Machine-learning estimates for possibly hypothetical materials (not first-principles results):

ML-r2SCAN meta-GGA predicts that PtLi7O6(10-14) surface [R3] has a work function of 4.53 eV.